Approximate values from a learned model for known or invented materials (not calculations)

With ML-r2SCAN and r2SCAN+rVV10, we obtain for SnNbF6 [I4/mmm] a static dielectric constant of 18.
With ML-r2SCAN meta-GGA, we obtain for Na3Mg2TcO6 [C2/m] an estimated band gap of 0.1 eV.
Calculations on the NbNi3/silicon(001) interface, with segregated Al with ML-r2SCAN meta-GGA yield an interface energy of 0.1 J/m².
Calculations on strontium peroxide [I4/mmm] with an ML model of an optimally tuned hybrid with spin-orbit coupling yield an estimated band gap of 6.4 eV.
Calculations on a Co-for-Mg substitution in barium magnesium tungstate [Fm-3m] with ML-HSE06 hybrid DFT (remark: further charges may be stable) yield a transition level above valence band (0/-1) of 3.8 eV.
With ML-r2SCAN with HSE06 band edges, we obtain for the Ta3Au/AlGaN2(000-1) interface (remark: this method failed a lab check) an electron barrier of 1.8 eV.
Calculations on a Pm-3m HoTl(110) contact on I4_1/a calcium tungstate (101) with ML-r2SCAN+rVV10 with HSE06 band edges (remark: this method failed a lab check; 4f levels left out) yield an electron barrier of 0.5 eV.
Calculations on nickel(111) deposited on beryllium aluminate (100) (olivine structure) with ML-r2SCAN+rVV10 with HSE06 band edges yield an electron barrier of 5.2 eV.
With ML-r2SCAN+rVV10 with HSE06 band edges, we obtain for a F-43m gallium phosphide (110)/P6_3/mmc molybdenum ditelluride (0001) heterostructure a valence offset (film less substrate) of -0.5 eV.
With ML-r2SCAN with HSE06 band edges, we obtain for the RhSn/diamond(001) interface (remark: this method failed a lab check) an electron barrier of 4.6 eV.
With ML-r2SCAN meta-GGA, we obtain for Rh-doped hcp-Co at 400 K a free energy of segregation to grain boundaries of -0.2 eV.
With ML-r2SCAN+rVV10, we obtain for Fm-3m YP(100) on P6/mmm VB2(10-11) (remark: this method failed a lab check) a work of separation of 1.6 J/m².
With ML-r2SCAN+rVV10 on a learned potential's paths, we obtain for migration of the Sb vacancy in CaSb2P [P4mm] (path: the easiest) a migration barrier of 0.4 eV.
Calculations on the ordered CdTe0.75S0.25(230) surface [Pmn2_1] with ML-r2SCAN+rVV10 yield a surface energy of 0.4 J/m2.
Calculations on amorphous Hf0.61Al0.29Ta0.1O1.905 with ML-r2SCAN meta-GGA (remark: a learned potential made the glass) yield a static dielectric constant of 16.
With ML-HSE06 + spin-orbit coupling, we obtain for the junction between In0.6875Ga0.3125As0.5625Sb0.4375 and gallium antimonide, (001) orientation, at the in-plane lattice constant of InAs (remark: this method failed a lab check) an electron barrier from the first layer into the second of 0.6 eV.
With ML-r2SCAN meta-GGA, we obtain for the (111) surface of Au3AlN [Pm-3m] a surface energy of 0.6 J/m2.
Calculations on monolayer GaS on PdBi2 with ML-r2SCAN+rVV10 with HSE06 band edges (remark: this method failed a lab check) yield an electron barrier of 0.4 eV.
With ML-r2SCAN+rVV10, we obtain for Fm-3m NdSe(100) on I-42d CuGaSe2(101) (remark: this method failed a lab check) a work of separation of 1.1 J/m².
With ML-r2SCAN meta-GGA, we obtain for the tantalum carbide/6H-SiC(000-1) interface an interface energy of 1.7 J/m².
Calculations on the junction between In0.5625Ga0.4375P and Al0.9375Ga0.0625As0.6875Sb0.3125, (001) orientation, at the in-plane lattice constant of AlP0.625Sb0.375 with ML-HSE06 + spin-orbit coupling (remark: this method failed a lab check) yield a hole barrier from the first layer into the second of -0.4 eV.
With an ML model of a dielectric-dependent hybrid + spin-orbit coupling, we obtain for Ca0.5Pb0.5ZrO3/Sr0.5Ca0.5Zr0.75Ti0.25O3 on GdScO3(001) (remark: this method failed a lab check) an electron barrier from the first layer into the second of -0.9 eV.
Calculations on (Mo,W)O_x-inserted amorphous SiO2/HfO2 (inserted cations: 75% Mo, 25% W) with ML-r2SCAN meta-GGA (remark: a learned potential made the glass; this method failed a lab check; the HfO2 is largely crystalline) yield a threshold shift of -0.22 V.
Calculations on Al0.7Y0.3O1.5/silicon with ML-r2SCAN with hybrid band edges (remark: a learned potential made the glass; this method failed a lab check) yield an electron barrier of 1.7 eV.
With ML-HSE06 + spin-orbit coupling, we obtain for the junction between In0.5Ga0.5As and aluminum antimonide, (001) orientation, at the in-plane lattice constant of Al0.5Ga0.5As (remark: this method failed a lab check) an electron barrier from the first layer into the second of 0.4 eV.
With ML-r2SCAN+rVV10, we obtain for bilayer NaRePO3F(OH) (remark: this method failed a lab check) a work of separation of 0.54 J/m².
Calculations on LiBeTiF7 [Cm] with ML-r2SCAN+U and HSE06 yield an electronic permittivity of 2.0.
With ML-HSE06 hybrid DFT, we obtain for K3Sr2Br2Cl5 [I4/mmm] an estimated band gap of 5.9 eV.
With ML-r2SCAN+rVV10, we obtain for S and Se on each other's sites in AgAlSeS [Cc] (charge: 0) an energy to exchange two nearby atoms of 0.2 eV.
Calculations on a Fm-3m barium telluride (100)/P2_13 osmium monosilicide (110) heterostructure with ML-r2SCAN+rVV10 with HSE06 band edges yield a valence offset (film less substrate) of -1.2 eV.
Calculations on a neutral La vacancy in lanthanum ditelluride [P6/mmm] (La-rich) with ML-r2SCAN meta-GGA yield a formation energy of 5.7 eV.
Calculations on amorphous Hf0.57La0.16Ta0.15Si0.12O1.995 with ML-r2SCAN meta-GGA (remark: a learned potential made the glass) yield a static dielectric constant of 18.